Estimates only: a machine-learned model predicted what each named method would give, and no value below is a calculation or measurement. Some random noise has been added.

The predicted interfacial dopant segregation energy for C on the Si sublattice at the interface of Si(001) with an overlayer of PtGe (remark: an idealized interface), using estimated r2SCAN, is about -1.03 eV.
Using estimated r2SCAN, we find that the minimum segregation energy (interface minus semiconductor interior, at the most favourable site) for interstitial Cu at the Si(001) face beneath a layer of Ti3Au (remark: an idealized interface) is -1.2 eV.
For the nearest-neighbour pair of Al at an interstitial site and Au substituting for B in cubic BN, the neutral-state binding energy at the estimated HSE06 level of theory is 4.82 eV.
For interstitial Fe immediately neighbouring Nb at an interstitial site in germanium, the pair binding energy (neutral charge states, negative if unbound) expected from estimated HSE06 is 1.9 eV.
The short answer is that the estimated HSE06 pair stabilization energy (energy saved by combining two neutral defects into a neutral complex) for a pair of adjacent defects in monolayer WS2 comprising an added Nb atom on top of the layer and the Al adatom is 0.9 eV.
The incremental interstitial binding energy obtained with estimated HSE06 for the vacancy-centred B4V cluster in silicon after capturing an extra Hf atom between lattice sites (remark: all defects neutral) is 4.8 eV.
For the relaxed interfacial work of separation of pseudobrookite-type Ta3N5(110) covered first with 12.5 atoms of B per square nanometre and then with Ag(111) (remark: not checked against measurements), estimated r2SCAN yields 1.2 J/m².
For Bi at a site normally held by O and Mo at an interstitial site on neighbouring sites in Si2N2O (Cmc21), the pair stabilization energy (energy saved by combining two neutral defects into a neutral complex) at the estimated HSE06 level of theory is about 4.01 eV.
The table lists the estimated r2SCAN+rVV10 relaxed work of separation (cost per unit area of detaching the film, with the impurity on the more favourable face) for Cu(111) in contact with Sr-ended SrZrO3(101) (orthorhombic perovskite structure) across an interface containing 8.9e14 atoms/cm² of B (remark: this method failed a lab check: a work of adhesion's change between two substrates) as 2.1 J/m2.
For reference, the estimated HSE06 pair binding energy for the Fe_Ge substitutional defect directly beside a single F atom replacing Si in SiGe (remark: all defects neutral) is 1.64 eV.
What does estimated r2SCAN give for the interface segregation energy (lowest-energy interface site minus semiconductor bulk site) of a single Zr interstitial placed at the amorphous Lu0.8Ti0.2O1.6-on-Si(001) interface (remark: an idealized interface; a learned potential made the glass)? -0.80 eV.
System: one Au atom in an interstitial position at the Si(001) face beneath a layer of Co (remark: an idealized interface); functional: estimated r2SCAN; segregation energy (best interface site versus semiconductor bulk, negative values favour pile-up): -1.9 eV.
This section concerns the Cr(110)/La2O3(0001) (A-type sesquioxide structure) interface with B at 0.22 monolayer coverage (remark: not checked against measurements), whose work of separation (relaxed, with the impurity staying on whichever surface gives the lower energy) in estimated r2SCAN is 1.8 J/m2.
Turning to the first-neighbour pair formed by N on a host lattice site and one Pd atom in an interstitial position in Ge, the estimated HSE06 defect-pair binding energy (all species neutral, positive for attraction) amounts to 1.1 eV.
In estimated HSE06, the binding energy (separated minus paired, all defects neutral) associated with an extra Hf atom between lattice sites in the first coordination shell of an extra Na atom between lattice sites in α-Al2O3 is -0.06 eV.
In the case of the interface between Pb(001) and Ta-ended TaB2(0001) (aluminium diboride structure) containing Mn impurities at 5.1e14 cm⁻² (remark: this method has passed no lab check, and failed one on pairs that react), the relaxed interfacial work of separation from estimated r2SCAN+rVV10 is about 3.1 J/m2.
